| crystal | space group | system | functional | remark | result |
|---|---|---|---|---|---|
| Mg on F-terminated diamond(111) | - | - | ML-r²SCAN | - | energy per unit interface area -5.29 J/m^2 |
| TbPt4P | P6/mmm, hexagonal | (0001) surface | ML-RPBE | - | E_ads(H) from RPBE -0.49 eV |
| RbSnTe2 | I-42m, tetragonal | - | ML-HSE06 | - | estimated Eg 0.00 eV |
| Mo2B/AlSb(110) contact | - | - | ML-r2SCAN with HSE06 band edges | this method failed a lab check | electron injection barrier 0.79 eV |
| melt-quenched amorphous Si0.9Ta0.1O1.248N0.535 | - | - | ML-r2SCAN+rVV10 | a learned potential made the glass | energy of formation ΔEf -2.30 eV per atom |
| GaNb4Se4S4 | P4/m, tetragonal | - | ML-r²SCAN | - | electrical resistivity at 300 K 214 μΩ cm |
| Nb3TeBr3Cl4 | P3m1, trigonal | - | ML-HSE06 | - | estimated Eg 1.58 eV |
| CuNiV4O12 | C2 | - | ML-r²SCAN | - | CBM effective mass 10.2 mₑ |
| Ti4Al15Zn5Co6Rh2 | R3m, rhombohedral | - | ML-r²SCAN | - | modulus of elasticity in shear 86 GPa |
| Rh in Ta at 750 K | - | - | ML-r²SCAN | - | segregation free energy at grain boundaries (ΔF_seg) -0.59 eV |
| Rb2BaLi2Cu4S5 | C2, monoclinic | Li hopping between interstitial positions, ion charge: 1, path: the easiest | ML-r2SCAN+rVV10 on a learned potential's paths | - | activation energy for migration 0.41 eV |
| SrCrN2 | Cmce, orthorhombic | - | ML-r²SCAN | - | electrical resistivity at 300 K 87 μΩ cm |